Machine-learning estimates, not calculations

[estimated r²SCAN+rVV10] Pnma TiSi(001) on P42/mnm TaO2(100): interface separation energy = 1.59 J m-2
[estimated r²SCAN+rVV10] hexagonal Hf (10-11) on a trigonal Sc2C (0001) substrate: interface separation energy = 2.84 J m-2